Estimated by a model fitted to DFT

1. cubic SrF2(110)/tetragonal Si3Ge(110) [diamond structure (100)] interface: ML-r2SCAN+rVV10 work of separation per unit area 0.7 J/m^2